Estimates from a network trained on simulations for known or invented materials (not first-principles results)

Q: What does ML-r²SCAN+rVV10 give for the (001) surface of calcium monosulfide in P-1, no. 2?
A: The ionisation energy is 5.13 eV.

Q: What does ML-r²SCAN+rVV10 give for the ZrSiS/single-layer WSi$_2$N$_4$ contact?
A: The W$_{ad}$ (unrelaxed) is 0.32 J m⁻².

Task: estimate the ML-r²SCAN+rVV10 with HSE06 band edges result for interstitial H in Be2Te7Cl6 in Pnnm (remark: further charges may be stable).
Answer: transition level ε(0/+) measured from the VBM 0.92 eV

Task: estimate the ML-r²SCAN result for CuInTiSe$_3$ in Fm-3, no. 202.
Answer: heat of formation -0.77 eV/atom

Q: What does ML-r²SCAN+rVV10 give for CaY$_2$Bi$_2$ in P4/mbm, no. 127?
A: The Drude plasma energy ħΩ_p is 1.31 eV.

Task: estimate the ML-r²SCAN+rVV10 result for the (100) surface of CdSe$_2$ in Pa-3, no. 205.
Answer: ionisation energy 5.07 eV

Task: estimate the ML-r²SCAN result for Sc$_3$InGa$_2$SbS$_2$ in Cmcm, no. 63.
Answer: intraband plasma energy at the r2SCAN level 3.34 eV

Q: What does ML-r²SCAN give for one carbon and one nitrogen atom with their lattice sites swapped in Si$_4$C$_3$N in Pm-3m, no. 221 (charge: 0)?
A: The defect formation energy E$_{form}$ of a closely spaced antisite pair is -0.67 eV.